# Predictions of a model fitted to DFT for possibly hypothetical materials

Task: estimate the ML-r2SCAN+rVV10 result for a (2 1 1)-oriented L21 GaHfCo2 surface.
Answer: γ_surf 2.76 J m⁻²

Q: What does ML-r²SCAN give for Bi2LaK3O6 [P-3m1, trigonal]?
A: The static dielectric constant ε_0 is 9.9.